1. TaNi₃(100) on GaAs(110): ML-r2SCAN+rVV10 with HSE06 band edges (remark: this method failed a lab check) E_c − E_F at the interface 0.5 eV
2. LaMg(100) on KI(100): ML-r2SCAN+rVV10 with HSE06 band edges (remark: this method failed a lab check) E_c − E_F at the interface 0.5 eV
3. Fm-3m Pt(110) on P4/nmm NaMgAs(001): ML-r2SCAN+rVV10 with HSE06 band edges (remark: this method failed a lab check) E_c − E_F at the interface 0.5 eV
4. AlB2-type YSi₂(11-20) on Cu₂CdGeTe₄(110): ML-r2SCAN+rVV10 with HSE06 band edges (remark: this method failed a lab check) E_c − E_F at the interface 0.2 eV
5. AlB₂(10-11) on MgAl₂O₄(110): ML-r2SCAN+rVV10 with HSE06 band edges (remark: this method failed a lab check) E_c − E_F at the interface 2.9 eV
6. CuAu₃(111) on Cs₂ZrCl₆(111): ML-r2SCAN+rVV10 with HSE06 band edges (remark: this method failed a lab check) E_c − E_F at the interface 1.7 eV
7. bcc W(110) on KH(100): ML-r2SCAN+rVV10 with HSE06 band edges (remark: this method failed a lab check) E_c − E_F at the interface 0.8 eV
8. Au(110) on GdTaO₄(001): ML-r2SCAN+rVV10 with HSE06 band edges (remark: this method failed a lab check; 4f levels left out) E_c − E_F at the interface 1.7 eV
9. Pnma NiSi(001) on P63/mmc MnTe(10-10), fit 2: ML-r2SCAN+rVV10 with HSE06 band edges (remark: this method failed a lab check) E_c − E_F at the interface 0.9 eV
10. Sm(0001) on Ag₂O₃(010): ML-r2SCAN+rVV10 with HSE06 band edges (remark: this method failed a lab check; 4f levels left out) E_c − E_F at the interface 0.3 eV
11. Cmcm TiSi2(001) on P3121 Te(10-10): ML-r2SCAN+rVV10 with HSE06 band edges (remark: this method failed a lab check) E_c − E_F at the interface 0.3 eV
12. Ca(100) on AlSb(111)B, fit 2: ML-r2SCAN+rVV10 with HSE06 band edges (remark: this method failed a lab check) E_c − E_F at the interface 0.7 eV
13. Pt₂Si(112) on SiC(110) (F-43m): ML-r2SCAN+rVV10 with HSE06 band edges (remark: this method failed a lab check) E_c − E_F at the interface 0.7 eV
14. Ag₂F(10-10) on CdUO₄(010): ML-r2SCAN+rVV10 with HSE06 band edges (remark: this method failed a lab check) E_c − E_F at the interface 1.2 eV
15. Fm-3m Ac(100) on P63/mmc MoS2(0001): ML-r2SCAN+rVV10 with HSE06 band edges (remark: this method failed a lab check) E_c − E_F at the interface 0.5 eV
16. Cu(111) on SnF₄(001): ML-r2SCAN+rVV10 with HSE06 band edges (remark: this method failed a lab check) E_c − E_F at the interface 0.0 eV
17. TiTe₂(0001) on HoAuSn(110): ML-r2SCAN+rVV10 with HSE06 band edges (remark: this method failed a lab check; 4f levels left out) E_c − E_F at the interface 0.1 eV
18. ScPd₃(110) on BiOF(001): ML-r2SCAN+rVV10 with HSE06 band edges (remark: this method failed a lab check) E_c − E_F at the interface 0.5 eV
19. WC(10-10) on Cs₂ZrCl₆(111): ML-r2SCAN+rVV10 with HSE06 band edges (remark: this method failed a lab check) E_c − E_F at the interface 2.7 eV
20. P63/mmc Mo2GaC(0001) on P-3m1 MgAl2C2(0001): ML-r2SCAN+rVV10 with HSE06 band edges (remark: this method failed a lab check) E_c − E_F at the interface 1.3 eV
21. LaSn₃(100) on BaH₂(100): ML-r2SCAN+rVV10 with HSE06 band edges (remark: this method failed a lab check) E_c − E_F at the interface 1.3 eV
22. SrNb₄O₆(001) on cubic ZrO₂(111): ML-r2SCAN+rVV10 with HSE06 band edges (remark: this method failed a lab check) E_c − E_F at the interface 0.7 eV
23. Ti₃Al(0001) on CaO(100), fit 2: ML-r2SCAN+rVV10 with HSE06 band edges (remark: this method failed a lab check) E_c − E_F at the interface 1.0 eV
24. NiGe(001) on CaSe(100): ML-r2SCAN+rVV10 with HSE06 band edges (remark: this method failed a lab check) E_c − E_F at the interface 1.1 eV